Estimates, from a fitted model

For each compound: ML-estimated modulus of rigidity [GPa]; ML-estimated melting point [kelvin]; ML-estimated enthalpy of formation [eV/atom]
Sr$_{0.084}$Ca$_{0.036}$Mn$_{2.43}$Al$_{1.98}$Fe$_{0.47}$Si$_3$O$_{12}$ is 97, 1699, -2.93
tantalum selenide (Ta$_3$Se$_4$) is 47.5, 1756, -0.84
intermetallic V$_2$Ni is 70, 1603, -0.12
intermetallic Nd$_{0.25}$Pr$_{0.75}$ (Im-3m, cubic) is 15.4, 1175, -0.06
SrEu2Ge2 is 25.3, 1516, -0.78
Sr2OsO4 is 65, 1866, -2.36
intermetallic Ba(MnCu)$_2$ (I4/mmm, tetragonal) is 21.3, 1030, 0.03
lithium iron fluoride (LiFeF$_4$) (I4$_1$/a, tetragonal) is 33.3, 921, -2.76
lanthanum strontium gallium oxide (La$_2$SrGa$_2$O$_7$) is 74, 1874, -3.10
intermetallic Ce$_3$Ca is 11.9, 886, -0.04
rubidium tantalum silver telluride (Rb$_2$TaAgTe$_4$) is 6.0, 965, -0.69
LiScGeO$_4$ is 62, 1730, -2.82
Mg$_3$Sc$_{0.4975}$Te$_{0.0094}$As$_{1.4925}$Se$_{0.0006}$ is 34.2, 1517, -0.67
intermetallic LaAlCu$_4$ is 36.8, 1240, -0.27
ytterbium strontium manganese sulfide (Yb$_8$Sr$_5$Mn$_4$S$_{21}$) is 31.1, 1605, -1.96
Eu2MgSb2 is 26.8, 1503, -1.10